ML estimates for materials that may not exist.

Formula	Space group	Case	Theory	Result
trigonal Sn2IrO6	P321, no. 150	(11-21) surface plane	ML-r2SCAN	adsorption energy of O by r2SCAN 1.87 eV
rhombohedral Li3Se4	R-3m, no. 166	(0001) surface plane	ML-RPBE	adsorption energy of CO by RPBE -0.02 eV
tetragonal ScHf3Sb2	I4mm, no. 107	(110) surface plane	ML-RPBE	adsorption energy of N by RPBE -2.54 eV
LaY2Mg9	R-3m	(10-10) surface	ML-r2SCAN	adsorption energy of H by r2SCAN -0.89 eV
Li2Pt13	P-1	(2-10) surface	ML-BEEF-vdW, on RPBE's structures	adsorption energy of H by BEEF-vdW -0.48 eV
monoclinic Y2Sc3Pd2	C2/m, no. 12	(111) surface plane	an ML model of the study of adsorption in HSE06 (starting from r²SCAN's structures)	adsorption energy of O by HSE06 -3.66 eV
orthorhombic BiMn3Sn6	Cmcm, no. 63	(010) surface plane	ML-BEEF-vdW, on RPBE's structures	adsorption energy of CO by BEEF-vdW -0.76 eV
tetragonal ThPCl	P4/nmm, no. 129	(001) surface plane	an ML model of the study of adsorption in HSE06+D4 (starting from r²SCAN's structures)	adsorption energy of S by HSE06+D4 0.56 eV
face-centered cubic zinc metal	-	(111) surface plane	an ML model of the study of adsorption in HSE06 (starting from r²SCAN+rVV10's structures)	adsorption energy of H by HSE06 0.54 eV
tetragonal V7Rh	I4/mmm, no. 139	(105) surface plane	ML-r2SCAN	adsorption energy of S by r2SCAN -3.72 eV
cubic Sc3Mn	Pm-3n, no. 223	(100) surface plane	ML-RPBE	adsorption energy of C by RPBE 0.53 eV
triclinic Tl5Hf2F13	P-1, no. 2	(011) surface plane	ML-RPBE	adsorption energy of H by RPBE 1.48 eV
tetragonal ScTi2ZnN	P4/mmm, no. 123	(104) surface plane	ML-r2SCAN	adsorption energy of O by r2SCAN -3.58 eV
tetragonal HfZr2Zn	P4/mmm, no. 123	(103) surface plane	an ML model of the study of adsorption in HSE06+D4 (starting from r²SCAN's structures)	adsorption energy of OH by HSE06+D4 -2.55 eV
trigonal Hf7Sb2	P-3m1, no. 164	(0001) surface plane	ML-RPBE	adsorption energy of C by RPBE 0.65 eV
Na3SF2	Immm	(010) surface	ML-r2SCAN	adsorption energy of N by r2SCAN 2.25 eV
tetragonal MgCd2ZnSe4	I-4, no. 82	(110) surface plane	ML-RPBE	adsorption energy of CO by RPBE -0.33 eV
Fe2Ni2Ga	R-3m	(0001) surface	ML-RPBE	adsorption energy of O by RPBE 0.16 eV
Cu3Pd2	P4/nmm	(001) surface	ML-r2SCAN	adsorption energy of H2O by r2SCAN -0.31 eV
monoclinic Pr3V3In5	C2/m, no. 12	(100) surface plane	ML-RPBE	adsorption energy of O by RPBE -2.00 eV
Ni2AsTe2	P63/mmc	(0001) surface	an ML model of the study of adsorption in HSE06+D4 (starting from r²SCAN's structures)	adsorption energy of OH by HSE06+D4 1.63 eV
hexagonal Ru2Rh5	P6_3/mmc, no. 194	(0001) surface plane	ML-RPBE	adsorption energy of H by RPBE -0.44 eV
tetragonal MgNiSi2P4	I-4, no. 82	(112) surface plane	an ML model of the study of adsorption in HSE06 (starting from r²SCAN's structures)	adsorption energy of H2O by HSE06 -0.85 eV
orthorhombic In2AlP3	Pmn2_1, no. 31	(010) surface plane	an ML model of the study of adsorption in HSE06 (starting from r²SCAN+rVV10's structures)	adsorption energy of O by HSE06 1.22 eV
triclinic Y2Ge2O7 (yttrium digermanate)	P-1, no. 2	(011) surface plane	an ML model of the study of adsorption in HSE06+D4 (starting from r²SCAN's structures)	adsorption energy of NH3 by HSE06+D4 -1.36 eV
tetragonal Ta2Pd	I4/mcm, no. 140	(112) surface plane	ML-r2SCAN	adsorption energy of H by r2SCAN -1.05 eV
Sm2YAu3Sb4	I-42d	(110) surface	ML-r2SCAN	adsorption energy of Cl by r2SCAN -2.02 eV
hexagonal Cu13Be3Ge2	P-6m2, no. 187	(0001) surface plane	ML-r2SCAN	adsorption energy of H by r2SCAN -0.40 eV
monoclinic Pd5Si	C2/m, no. 12	(001) surface plane	an ML model of the study of adsorption in HSE06+D4 (starting from r²SCAN's structures)	adsorption energy of CO by HSE06+D4 -1.86 eV
orthorhombic AgCdAlTe3	C222, no. 21	(131) surface plane	ML-RPBE	adsorption energy of O by RPBE 0.50 eV
cubic PbP	Fm-3m, no. 225	(100) surface plane	an ML model of the study of adsorption in HSE06+D4 (starting from r²SCAN's structures)	adsorption energy of H by HSE06+D4 -0.24 eV
hexagonal CaZn2	P6/mmm, no. 191	(10-11) surface plane	ML-RPBE	adsorption energy of Cl by RPBE -2.06 eV